Estimated by a model fitted to DFT

At the estimated hybrid DFT (HSE06) level, the (Zn$_\text{Ga}$–Na$_\text{Ga}$) defect complex in zinc-blende gallium(III) arsenide (remark: shallow levels aren't counted) shows a (0/1−) level's depth below the conduction band minimum of 1.22 eV.
At the ML-estimated hybrid DFT (HSE06) level, the (Ga$_\text{B}$–C$_\text{B}$) defect complex in boron nitride (BN) (space group F$\bar{4}$3m) (remark: shallow levels aren't counted) shows a (0/1−) level's depth below the conduction band minimum of 0.87 eV.
According to ML-hybrid DFT (HSE06), Sn on Hf's site next to Zr on Hf's site in HfO2 (space group Pca21) (remark: shallow levels aren't counted) has a (0/2−) level's depth below the conduction band minimum of 1.44 eV.
According to ML-predicted hybrid DFT (HSE06), the (Cu$_\text{i}$–Si$_\text{Zr}$) defect complex in m-zirconium oxide (remark: shallow levels aren't counted) has a (1+/1−) level's depth below the conduction band minimum of 0.91 eV.